Properties predicted by machine learning for possibly hypothetical materials:

ML-r2SCAN meta-GGA gives InGaSr₂S₅ in Cmc2₁, #36 an estimated minimum vertical gap between the valence and conduction bands of 2.33 eV.

ML-HSE06 hybrid DFT gives Ta₂GdNaO₇ in Imma, #74 an estimated minimum vertical gap between the valence and conduction bands of 4.35 eV.

ML-r2SCAN meta-GGA gives Cu2HgGeTe3S in Cm an estimated minimum vertical gap between the valence and conduction bands of 0.13 eV.

ML-HSE06 hybrid DFT predicts that Tb₂As₄O₉ in P1̄, #2 (remark: 4f levels left out) has an estimated minimum vertical gap between the valence and conduction bands of 4.65 eV.

ML-r2SCAN+rVV10 predicts that BaAs in P6̄2m, #189 has an estimated minimum vertical gap between the valence and conduction bands of 0.81 eV.

ML-r2SCAN+U gives Mn₃CdO₄ in Pmm2, #25 an estimated minimum vertical gap between the valence and conduction bands of 0.57 eV.

ML-r2SCAN+U gives ScZrVO6 in P42nm an estimated minimum vertical gap between the valence and conduction bands of 1.74 eV.

ML-HSE06 hybrid DFT predicts that vaterite-type TbBO₃ in C2/c, #15 (remark: 4f levels left out) has an estimated minimum vertical gap between the valence and conduction bands of 7.38 eV.